Surrogate-model predictions

[ML-estimated r²SCAN+rVV10] cubic LaSe (100)/cubic FeCo (110): work of separation = 2 J m-2
[ML-estimated r²SCAN+rVV10] Fd-3m C(100) on Immm Na2PtO2(001): work of separation = 1.1 J m-2
[ML-estimated r²SCAN+rVV10] tetragonal Gd2BiO2 (001)/tetragonal YSi2 (103): work of separation = 2 J m-2
[ML-estimated r²SCAN+rVV10] orthorhombic PtGe (001)/tetragonal PbClF (001) (remark: this method failed a lab check: work of separation): work of separation = 0.3 J m-2
[ML-estimated r²SCAN+rVV10] cubic Ir (100)/orthorhombic Ba3GeO (010) (remark: this method failed a lab check: work of separation): work of separation = 1.9 J m-2
[ML-estimated r²SCAN+rVV10] cubic YPt2 (110)/cubic LuIr2 (100): work of separation = 3.5 J m-2
[ML-estimated r²SCAN+rVV10] Pnma Na2S5(001) on P-3m1 Ho2O2Se(01-11): work of separation = 0.5 J m-2
[ML-estimated r²SCAN+rVV10] orthorhombic YFeO3 (110)/hexagonal GaN (10-10): work of separation = 2.2 J m-2